# ML estimates for materials that may not exist

crystal, symmetry, theory, remark, result
SrPd2Ga2, I4/mmm, ML-r²SCAN, -, highest plasma frequency 5.9 eV
Sn3Ag8Co7Zn7Y14Sr2, "P4mm, tetragonal", ML-r²SCAN, -, interband ε2 (1.25 eV) 27
Li5Si2CoMn2O10, "P1, triclinic", ML-r²SCAN+U, -, largest atomic moment 4 μB
PaBa2Br8, "C2/m, monoclinic", ML-r²SCAN+rVV10, -, hole density of states mass 20 m_e
In3PtY10, "P63/mmc, hexagonal", ML-r²SCAN, -, Debye temperature 234 K
VPd3Ni4, P3m1, ML-r²SCAN, -, spin polarisation of current 4 %
Rh10Ir2Cu6Zn21La9, "R-3m, rhombohedral", ML-r²SCAN, -, bulk over shear modulus 3.4
Mo3NiMgO8, "R3, rhombohedral", ML-r²SCAN shifted to the HSE06 gap, -, refractive index at long wavelengths 2.5
AlZn2Au4Mg, "R-3m, rhombohedral", ML-r²SCAN, -, interband ε2 (5 eV) 2.9
Bi9Ge, "Cm, monoclinic", ML-r²SCAN+rVV10, -, elastic constant (C13) 24 GPa
BaCoAl2, R-3m, ML-r²SCAN, -, permittivity at 633 nm (ε2) 11
Rh4AgIr3Ca2, "P-4m2, tetragonal", ML-r²SCAN, -, width of hyperbolic range 0.00 eV
(1 1 0) Y2BaTe4 surface, "Cmcm, orthorhombic", ML-r²SCAN, -, predicted gap at face 0.8 eV
AuAg9Ga2InLa3, "P4/n, tetragonal", ML-r²SCAN, -, resistivity times mean free path along best axis 15 ×10⁻¹⁶ Ω m²
NbTmSr2O6, "C2/m, monoclinic", ML-r²SCAN shifted to the HSE06 gap, -, Abbe number 32
CeO2(111) covered by Ag(001), -, ML-r²SCAN+rVV10, this method failed a lab check, contact angle 108 degrees